Crystal	Space group	System	Functional	Result
Cr3P8H	R-3m, No. 166	(0001) surface	an ML model of the study of adsorption in HSE06+D4 (starting from r2SCAN's structures)	adsorption energy of hydrogen from HSE06 with the D4 dispersion correction -0.39 eV
DyNi2Al	P-3m1, No. 164	(10-10) surface	an ML model of the study of adsorption in HSE06+D4 (starting from r2SCAN's structures)	adsorption energy of hydrogen from HSE06 with the D4 dispersion correction -1.04 eV
NdMg5Ru	Cmcm, No. 63	(130) surface	an ML model of the study of adsorption in HSE06+D4 (starting from r2SCAN+rVV10's structures)	adsorption energy of sulfur from HSE06 with the D4 dispersion correction -2.79 eV
GdCuAl2	Cmcm	(010) surface	ML-RPBE	DFT-RPBE adsorption energy E_ads of O -2.20 eV
Ba6O7	P-1, No. 2	(104) surface	ML-RPBE	DFT-RPBE adsorption energy E_ads of O 1.59 eV
Sr6Ca4Hf5Pt5O30	Pmma, No. 51	(011) surface	ML-RPBE	DFT-RPBE adsorption energy E_ads of N 1.23 eV
Y4ScAg5	P4/mmm, No. 123	(201) surface	ML-RPBE	DFT-RPBE adsorption energy E_ads of H -0.66 eV
chalcopyrite copper aluminum telluride	-	(102) surface	ML-RPBE	DFT-RPBE adsorption energy E_ads of O 0.49 eV
MgCoNi2C	P4/mmm, No. 123	(111) surface	ML-RPBE	ΔE_ads(CH3) at the RPBE level 0.41 eV
TlFe(AlO3)2	R-3, No. 148	(0001) surface	ML-r²SCAN	r²SCAN ΔE_ads(H) -1.29 eV
YPt5Si	P4/mmm	(001) surface	ML-RPBE	DFT-RPBE adsorption energy E_ads of H -0.40 eV
IrAl3	P4_2/mnm, No. 136	(111) surface	an ML model of the study of adsorption in HSE06 (starting from r2SCAN's structures)	CO adsorption energy (HSE06) -1.34 eV